compound  space group  system  functional  remark  (+1/0) charge transition level above the VBM [eV]
tetragonal Lu₂CaO₄  I4₁/a  Luᵢ center  ML-HSE06  further charges may be stable  5.2
low-pressure Mg₃BN₃  -  C_N center  ML-r2SCAN with HSE06 band edges  further charges may be stable  0.2
monoclinic Ta₂CdSr₃O₉  C2  Ca_Sr center  ML-HSE06  further charges may be stable  0.6
monoclinic La₃BaAs₃S  P2/m  Sn_Ba center  ML-HSE06  further charges may be stable  0.2
tetragonal PrAgSe₂  I4̄2d  Prᵢ center  ML-HSE06  further charges may be stable; 4f levels left out  1.9
gurimite (Ba₃V₂O₈)  -  Cl_O center  ML-r2SCAN with HSE06 band edges  further charges may be stable  3.5
orthorhombic GaAg₂LaS₄  I222  Br_S center  ML-DD-RSH-CAM  further charges may be stable  1.4
monoclinic SnCo₃O₆  P2/m  Mn_Sn center  ML-r2SCAN with HSE06 band edges  further charges may be stable  0.7
Na2SiO2(OH)2·4H2O  P-1  As on Si's site  ML-HSE06  further charges may be stable  4.2
cubic FeAs  F4̄3m  As_Fe center  ML-r2SCAN with HSE06 band edges  further charges may be stable  0.7
monoclinic C₆H₆N₄S₄  C2/c  V_S center  ML-HSE06  further charges may be stable  0.2
orthorhombic Pd₃Rb₂Se₄  Fddd  Sr_Rb center  ML-DD-RSH-CAM  further charges may be stable  1.7
tetragonal NbO₂  I4₁/a  Cl_O center  ML-DD-RSH-CAM  further charges may be stable  1.2
NdTaO4  P2/c  interstitial Ta  ML-r2SCAN with HSE06 band edges  further charges may be stable; 4f levels left out  4.4
BaSe  Fm-3m  La on Ba's site  ML-r2SCAN+rVV10 with HSE06 band edges  further charges may be stable  2.8
Mg2ZnWN4  Pmn21  interstitial Mg  ML-HSE06  further charges may be stable  3.5